Predictions of a model fitted to DFT for known or invented materials (not simulated directly)

We ran ML-r2SCAN, quasi-harmonic to first order on the Rh-Sn compound Rh₂Sn (Pnma) and found that its mean linear thermal expansion at 300 K by r2SCAN is 10.3 10⁻⁶/K.

We ran ML-r2SCAN+rVV10 on CdZnGe2N4 (I-4) and found that its shear modulus is 85 GPa.

We ran ML-r2SCAN+rVV10 on a neutral O vacancy in LuSc3O6 (R3) (O-rich) and found that its formation energy is 7.13 eV.

When a W₅Si₃ (110)/body-centered cubic W (110) stack, fit 3 is calculated with ML-r2SCAN+rVV10 (remark: this method failed a lab check), the work of separation is 5.55 J/m².

When amorphous Fe78Zn16Y6 oxynitride with 8% N is calculated with ML-r2SCAN with HSE06's shift (remark: a learned potential made the glass; this method failed a lab check), the predicted Tauc gap is 3.52 eV.

We ran ML-DFT (r2SCAN) on the (1 1 1) face of Dy-Rh-Au compound Dy₂RhAu (Fm3̄m) and found that its surface energy is 1.21 J/m2.

We ran ML-hybrid DFT (HSE06) on C₂₀H₂₃N₃O₇ (P1) and found that its predicted band gap is 3.19 eV.

When the Tm₀.₇La₀.₃O₁.₂₉N₀.₁₄/1L-WS₂ heterojunction is calculated with ML-r2SCAN with hybrid band edges (remark: a learned potential made the glass; this method failed a lab check; 4f levels left out), the electron barrier is 2.95 eV.

We ran an ML model of the study of adsorption in HSE06+D4 (starting from r2SCAN's structures) on the (3 1 0) face of titanium aluminum oxide Ti₂AlO₅ (C2/m) and found that its adsorption energy of H by HSE06+D4 is -0.21 eV.

We ran ML-r2SCAN+rVV10 on amorphous Ge45As19Te36 (remark: a learned potential made the glass) and found that its formation energy is 0.09 eV/atom.

When NdS (100) on top of RbO (011) is calculated with ML-r2SCAN+rVV10 with HSE06 band edges (remark: this method failed a lab check; 4f levels left out), the electron barrier is 2.19 eV.

We ran ML-r2SCAN+rVV10 on a learned potential's paths on diffusion of interstitial sodium in sodium scandium bromide NaSc₃Br₈ (R3̄m) (path: the easiest) and found that its migration barrier is 0.43 eV.

When the CaHfO₃/NaTaₓSb₁₋ₓO₃ (x = 0.5) interface, (001) orientation, at the in-plane lattice constant of NdScO₃ is calculated with an ML model of a dielectric-dependent hybrid + SOC (remark: this method failed a lab check), the electron barrier from the first layer into the second is -1.97 eV.

When F on O's site in Ba2Sc2(B2O5)(BO3)2 (C2/c) (in the growth that favours it most) is calculated with ML-r2SCAN with HSE06 band edges (remark: further charges may be stable), the formation energy with Fermi level in mid gap is 0.02 eV.

We ran ML-DFT (r2SCAN) on the calcium rhodium zinc silicide CaRh₃ZnSi (P6̄m2) and found that its plasma frequency is 4.95 eV.

We ran ML-PBE0 on the rubidium rhenium oxide RbReO₄ (P2₁/c) and found that its predicted band gap is 6.83 eV.